Estimates, from a fitted model

# ML-estimated band gap [eV]; ML-estimated highest optical phonon frequency [cm-1]; ML-estimated bulk modulus [GPa]
Na2SrP2O7, 6.91 1200 51
Cs₂Hg₃(SnSe₄)₂, 1.90 260 17.3
Ca2CoSbO6, 1.93 730 167
tetragonal Lu₀.₈₉Pr₀.₁₁VO₄ (I4₁/amd), 3.68 910 138
Sr₃P₃BrO₁₀, 6.72 1100 73
YbTb₂IO₄, 2.93 610 84
Mn2NiBiO6, 1.27 680 130
rhombohedral KScSe₂ (R-3m), 2.46 270 44.4
Na₃AlO₃, 4.65 750 64
Lu₂CuO₄, 1.64 630 151
NaSc(SO₃)₂, 5.65 1100 39.5
Ca₁.₉₄Ba₀.₀₆Si, 1.37 270 39.8
Mg₀.₉₅N₀.₀₅Sb₃, 0.51 260 38.7
GaOsS, 1.20 430 146
SrTaO₂N₀.₉₅B₀.₀₅, 2.20 830 184
Cr0.05Hg0.95TeBr, 1.78 240 20.7